Rough figures, taken from calculations and perturbed at random

Formula; Symmetry; Case; Functional; Remark; Result
monoclinic ZrO2; P2_1/c; Cl-Sr pair (Cl_O–Sr_Zr); approximate DFT-HSE06; the host may rearrange around Sr_Zr(0); binding energy (neutral pair from neutral constituents, > 0 is attractive) 4.03 eV
diamond cubic Si; Fd-3m; Al on Si's site next to a vacancy of Si; approximate DFT-HSE06; -; E(−1/−2) - E_VBM 1.38 eV
monoclinic HfO2; P2_1/c; Y-Y pair (Y_Hf–Y_Hf); approximate DFT-HSE06; the host may rearrange around Y_Hf–Y_Hf(+1); E_CBM - E(+1/0) 4.92 eV
alpha-Al2O3; R-3c; Ga on Al's site next to interstitial H; approximate DFT-HSE06; some electrons of Ga_Al–H_i(-2) may be the host's own; binding energy ((Ga_Al–H_i)[−2] from Ga_Al[−1] + H_i[−1], > 0 is attractive) 0.53 eV
β-Ga2O3; C2/m; Sn on Ga's site next to interstitial H; approximate DFT-HSE06; -; binding energy (neutral pair from neutral constituents, > 0 is attractive) -0.22 eV
HfZrO4; Pc; W-O pair (W_Hf–O_i), an ordered alloy; approximate DFT-HSE06; -; E(0/−1) - E_VBM 3.27 eV
wurtzite GaN; -; vacancy-H pair (V_Ga–H_i); approximate DFT-HSE06; -; E(−1/−2) - E_VBM 1.5 eV
3C-SiC; -; N–vacancy pair moving on the Si sublattice, charge state -1, unpaired electrons: 2; approximate DFT-r2SCAN; -; Em (3D) 5.7 eV
2H-AlN; -; Be-Sc pair (Be_Al–Sc_Al); approximate DFT-HSE06; -; binding energy ((Be_Al–Sc_Al)[−1] from Be_Al[−1] + Sc_Al[0], > 0 is attractive) 0.11 eV
diamond-cubic C; -; interstitial Sb (Sb_i) diffusion, charge state +1, unpaired electrons: 2; approximate DFT-r2SCAN; "The final single points moved r2SCAN's barrier by +0.16 eV, so it depends on the k-points, or on which electronic state a run finds; If the spin changes on the way, to 0 unpaired electrons, the barrier in r2SCAN could be as low as 5.20 eV; If the spin changes on the way, to 0 unpaired electrons, the barrier in HSE06 could be as low as 5.27 eV"; Em (3D) 6.4 eV